ML estimates for possibly hypothetical materials

Sr2Au2Ga (space group C2/c), neutral Au vacancy, under gold-rich conditions by ML-r2SCAN => formation energy 1.6 eV
RaSrAl4O8 (space group Imm2) by ML-r2SCAN => effective hole mass 6 m₀
β-Ga1.5Al0.5O3/β-Al0.25In0.25Ga1.5O3 heterojunction on β-Ga2O3(010) by an ML model of a dielectric-dependent hybrid with spin–orbit coupling (remark: this method failed a lab check) => conduction band offset (β-Al0.25In0.25Ga1.5O3 relative to β-Al0.5Ga1.5O3) -0.5 eV
Cu2Nb3Te6 (space group P3m1) by ML-r²SCAN+rVV10 => plasma energy 1.8 eV
NdZn(100) [Pm-3m] on top of InSe(0001) [P-6m2] by ML-r²SCAN+rVV10 (remark: this method failed a lab check) => work of separation per unit area 2.2 J/m2
Ba4CaTi5O15 (space group P4/mmm), Ti–Ca exchange defect, charge: 0 by ML-r2SCAN => formation energy of a close antisite pair 3.3 eV
Hf4Zr16O37S (space group P1) by ML-r2SCAN => compression modulus 189 GPa
interface between Zr3In and BeTe(110) by ML-r2SCAN => interfacial energy γ 0.1 J/m2